Surrogate-model predictions

formula, theory, remark, work of separation [J/m²]
CuInSe2(110) [I-42d] deposited on BaTiO3(110) [P4mm], ML-predicted r2SCAN+rVV10, -, 1.04
WB(001) [I41/amd] deposited on NaI(110) [Fm-3m], ML-predicted r2SCAN+rVV10, this method failed a lab check: work of separation, 0.56